According to ML-r2SCAN+rVV10, 1L-GaS/Ru(11-20) has a Wad (unrelaxed) of 1.66 J/m2.

At the ML-r2SCAN+rVV10 level, 1L-ZrSe2/AuIn2(111) shows a Wad (unrelaxed) of 0.57 J/m2.

According to ML-r2SCAN+rVV10, 1L-TiS3/Ga(010) has a Wad (unrelaxed) of 1.04 J/m2.

According to ML-r2SCAN+rVV10, monolayer TiS3 on Al(110) has a Wad (unrelaxed) of 2.09 J/m2.

According to ML-r2SCAN+rVV10, 1L-ZrSe2/Au(100) has a Wad (unrelaxed) of 0.75 J/m2.

According to ML-r2SCAN+rVV10, 1L-HfSe2/AuIn2(111) has a Wad (unrelaxed) of 0.48 J/m2.

According to ML-r2SCAN+rVV10, 1L-WSe2/NbS2 has a Wad (unrelaxed) of 0.36 J/m2.

According to ML-r2SCAN+rVV10, 1L-MoSSe (Se side down)/RhTe2 has a Wad (unrelaxed) of 0.32 J/m2.

At the ML-r2SCAN+rVV10 level, 1L-GeSe/Ca2N shows a Wad (unrelaxed) of 2.25 J/m2.

At the ML-r2SCAN+rVV10 level, 1L-GaS/Cu(110) shows a Wad (unrelaxed) of 0.75 J/m2.

According to ML-r2SCAN+rVV10, monolayer HfSe2 on Pd(100) has a Wad (unrelaxed) of 1.36 J/m2.

According to ML-r2SCAN+rVV10, 1L-MoSi2N4/Ag(111) has a Wad (unrelaxed) of 0.45 J/m2.

At the ML-r2SCAN+rVV10 level, 1L-PdSe2/Ru(11-20) shows a Wad (unrelaxed) of 5.27 J/m2.

At the ML-r2SCAN+rVV10 level, 1L-Bi2Se3/NbS2 shows a Wad (unrelaxed) of 0.27 J/m2.

At the ML-r2SCAN+rVV10 level, 1L-ZrNCl/Cd(0001) shows a Wad (unrelaxed) of 0.36 J/m2.

At the ML-r2SCAN+rVV10 level, monolayer BiOI on TiTe2 shows a Wad (unrelaxed) of 0.22 J/m2.

According to ML-r2SCAN+rVV10, 1L-MoTe2/ZrTe2 has a Wad (unrelaxed) of 0.27 J/m2.

At the ML-r2SCAN+rVV10 level, monolayer MoSSe (Se side down) on Nb(100) shows a Wad (unrelaxed) of 2.10 J/m2.

At the ML-r2SCAN+rVV10 level, 1L-WSi2N4/ZrN(100) shows a Wad (unrelaxed) of 0.61 J/m2.

According to ML-r2SCAN+rVV10, 1L-WSi2N4/In(001) has a Wad (unrelaxed) of 0.31 J/m2.

At the ML-r2SCAN+rVV10 level, 1L-MoSSe (S side down)/AuAl2(111) shows a Wad (unrelaxed) of 0.76 J/m2.

At the ML-r2SCAN+rVV10 level, monolayer WSSe (S side down) on Ti2CCl2 shows a Wad (unrelaxed) of 0.29 J/m2.

According to ML-r2SCAN+rVV10, 1L-SnS2/AuAl2(111) has a Wad (unrelaxed) of 3.06 J/m2.

At the ML-r2SCAN+rVV10 level, monolayer MoTe2 on Au(100) shows a Wad (unrelaxed) of 0.86 J/m2.